Learned estimates of DFT results for real and hypothetical materials (not first-principles results):

Task: estimate the ML-r²SCAN+rVV10 result for Im-3m Ta(100) on I-42d CuInS2(110) (remark: this method failed a lab check).
Answer: interface separation energy 3.1 J m-2

Task: estimate the ML-r²SCAN+rVV10 result for the MoSi$_{2}$(001)/cubic ZnS(110) interface (remark: this method failed a lab check).
Answer: interface separation energy 0.9 J m-2

Task: estimate the ML-r²SCAN+rVV10 result for the HfSiO$_{4}$(100)/Cu$_{2}$CdSiTe$_{4}$(001) interface (remark: this method failed a lab check).
Answer: interface separation energy 0.4 J m-2

Task: estimate the ML-r²SCAN+rVV10 result for the ZrH$_{2}$(101)/BaO(100) interface (remark: this method failed a lab check).
Answer: interface separation energy 0.9 J m-2

Task: estimate the ML-r²SCAN+rVV10 result for the BiPO$_{4}$(10$\bar{1}$0)/NiS(11$\bar{2}$0) interface (remark: this method failed a lab check).
Answer: interface separation energy 0.4 J m-2

Task: estimate the ML-r²SCAN+rVV10 result for the Ni$_{3}$P(110)/TiW(100) [bcc (100)] interface (remark: this method failed a lab check).
Answer: interface separation energy 4.2 J m-2

Task: estimate the ML-r²SCAN+rVV10 result for the BaPdS$_{2}$(010)/MgAl$_{2}$Se$_{4}$(0001) interface (remark: this method failed a lab check).
Answer: interface separation energy 0.3 J m-2

Task: estimate the ML-r²SCAN+rVV10 result for the Nb$_{4}$O$_{5}$(201)/Bi$_{2}$Te$_{3}$(0001) interface (remark: this method failed a lab check).
Answer: interface separation energy 1.1 J m-2

Task: estimate the ML-r²SCAN+rVV10 result for the TiSi(001)/InP(110) interface (remark: this method failed a lab check).
Answer: interface separation energy 1.4 J m-2

Task: estimate the ML-r²SCAN+rVV10 result for the Sm$_{2}$O$_{2}$S(01$\bar{1}$1)/Cu(111) interface, lattice match 3 (remark: this method failed a lab check).
Answer: interface separation energy 1.2 J m-2

Task: estimate the ML-r²SCAN+rVV10 result for the TiN(100)/Os(10$\bar{1}$1) interface, lattice match 3 (remark: this method failed a lab check).
Answer: interface separation energy 3.2 J m-2

Task: estimate the ML-r²SCAN+rVV10 result for the PtSb(10$\bar{1}$0)/SiGe(110) interface (remark: this method failed a lab check).
Answer: interface separation energy 1.7 J m-2

Q: What does ML-r²SCAN+rVV10 give for the ZnGeAs$_{2}$(100)/ferroelectric orthorhombic ZrO$_{2}$(100) interface, lattice match 4 (remark: this method failed a lab check)?
A: The interface separation energy is 0.7 J m-2.

Task: estimate the ML-r²SCAN+rVV10 result for the LaOF(001)/SiGe(110) interface, lattice match 2 (remark: this method failed a lab check).
Answer: interface separation energy 1.3 J m-2

Task: estimate the ML-r²SCAN+rVV10 result for the β-MoTe$_{2}$(001)/AgAlTe$_{2}$(110) interface (remark: this method failed a lab check).
Answer: interface separation energy 0.2 J m-2

Q: What does ML-r²SCAN+rVV10 give for the FeSn$_{2}$(110)/Ba$_{2}$TiO$_{4}$(10$\bar{1}$) interface (remark: this method failed a lab check)?
A: The interface separation energy is 1.0 J m-2.

Q: What does ML-r²SCAN+rVV10 give for the LaP(100)/CdSnP$_{2}$(100) interface (remark: this method failed a lab check)?
A: The interface separation energy is 0.9 J m-2.

Task: estimate the ML-r²SCAN+rVV10 result for the VN(100)/MgGeAs$_{2}$(100) interface (remark: this method failed a lab check).
Answer: interface separation energy 1.0 J m-2

Q: What does ML-r²SCAN+rVV10 give for P63/mmc MoSe2(0001) on Pmn21 Cu2MgSiS4(110) (remark: this method failed a lab check)?
A: The interface separation energy is 0.3 J m-2.

Q: What does ML-r²SCAN+rVV10 give for the rhombohedral LaAlO$_{3}$(10$\bar{1}$4)/ScNiAs(110) (F$\bar{4}$3m) interface (remark: this method failed a lab check)?
A: The interface separation energy is 1.9 J m-2.

Task: estimate the ML-r²SCAN+rVV10 result for the cubic BN(110)/AgGaS$_{2}$(101) interface (remark: this method failed a lab check).
Answer: interface separation energy 0.5 J m-2

Q: What does ML-r²SCAN+rVV10 give for Cmcm BaPd(010) on Pnma GeS(100) (remark: this method failed a lab check)?
A: The interface separation energy is 0.9 J m-2.

Task: estimate the ML-r²SCAN+rVV10 result for the Hf$_{5}$Te$_{4}$(110)/CaGa$_{2}$As$_{2}$(11$\bar{2}$0) interface (remark: this method failed a lab check).
Answer: interface separation energy 0.9 J m-2

Task: estimate the ML-r²SCAN+rVV10 result for I4/mmm Gd2BiO2(001) on Pnma SrIn2O4(001) (remark: this method failed a lab check).
Answer: interface separation energy 2.4 J m-2

Q: What does ML-r²SCAN+rVV10 give for the CuAlS$_{2}$(101)/MgH$_{2}$(110) interface (remark: this method failed a lab check)?
A: The interface separation energy is 0.9 J m-2.

Q: What does ML-r²SCAN+rVV10 give for the TiC(100)/SrZn$_{2}$P$_{2}$(0001) interface (remark: this method failed a lab check)?
A: The interface separation energy is 1.1 J m-2.

Q: What does ML-r²SCAN+rVV10 give for the PdCoO$_{2}$(01$\bar{1}$5)/SnO$_{2}$(101) interface, lattice match 2 (remark: this method failed a lab check)?
A: The interface separation energy is 2.1 J m-2.

Q: What does ML-r²SCAN+rVV10 give for the Nb(110)/AlWO$_{4}$(20$\bar{1}$) interface (remark: this method failed a lab check)?
A: The interface separation energy is 2.5 J m-2.

Task: estimate the ML-r²SCAN+rVV10 result for the PrH$_{2}$(111)/Rb$_{3}$AuO(100) interface (remark: this method failed a lab check).
Answer: interface separation energy 0.8 J m-2

Task: estimate the ML-r²SCAN+rVV10 result for Immm Nb3B4(001) on P-6m2 WN(0001) (remark: this method failed a lab check).
Answer: interface separation energy 6.1 J m-2

Task: estimate the ML-r²SCAN+rVV10 result for the SrSe(100)/InGaP$_{2}$(100) [zincblende (110)] interface (remark: this method failed a lab check).
Answer: interface separation energy 0.4 J m-2

Q: What does ML-r²SCAN+rVV10 give for Fm-3m RbH(100) on Pnnm FeP2(101) (remark: this method failed a lab check)?
A: The interface separation energy is 0.7 J m-2.